Calculated results with some random noise added

| compound | space group | case | theory | remark | result |
|---|---|---|---|---|---|
| ferroelectric orthorhombic hafnium(IV) oxide | - | N–N complex (N_O–N_O) | approximate hybrid DFT (HSE06) | N_O–N_O(+4) may not be converged | pairing energy (positive = bound) for N_O^{2+} + N_O^{2+} -> (N_O–N_O)^{4+} 2.59 eV |
| diamond cubic elemental silicon | Fd-3m, no. 227 | N–C complex (N_Si–C_i) | approximate hybrid DFT (HSE06) | - | pairing energy (positive = bound) for N_Si^{0} + C_i^{0} -> (N_Si–C_i)^{0} 3.09 eV |
| α-quartz silicon(IV) oxide | P3_221, no. 154 | As–Mg complex (As_Si–Mg_Si) | approximate hybrid DFT (HSE06) | - | pairing energy (positive = bound) for As_Si^{1+} + Mg_Si^{2-} -> (As_Si–Mg_Si)^{1-} 2.51 eV |
| α-Al2O3 | R-3c | La on Al's site next to a vacancy of O | approximate hybrid DFT (HSE06) | - | pairing energy (positive = bound) for La_Al^{0} + V_O^{1-} -> (La_Al–V_O)^{1-} 1.93 eV |
| quartz-type germanium(IV) oxide | - | Si–Si complex (Si_Ge–Si_Ge) | approximate hybrid DFT (HSE06) | - | pairing energy (positive = bound) for neutral defects -0.17 eV |
| wurtzite AlN | P63mc | C on N's site next to a vacancy of Al | approximate hybrid DFT (HSE06) | C_N–v_Al(+5) can rearrange into a lower defect; C_N–v_Al(+5) may not be converged; C_N–v_Al can rearrange into a lower defect; C_N(+4) may not be converged; v_Al can rearrange into a lower defect | pairing energy (positive = bound) for C_N^{4+} + V_Al^{1+} -> (C_N–V_Al)^{5+} 6.72 eV |
| 4H-SiC | P63mc | B on Si's site next to F on C's site | approximate hybrid DFT (HSE06) | - | pairing energy (positive = bound) for B_Si^{1-} + F_C^{1+} -> (B_Si–F_C)^{0} 1.74 eV |
| bixbyite diindium trioxide | Ia-3, no. 206 | Mo–H complex (Mo_In–H_i) | approximate hybrid DFT (HSE06) | - | pairing energy (positive = bound) for Mo_In^{2+} + H_i^{1+} -> (Mo_In–H_i)^{3+} -0.37 eV |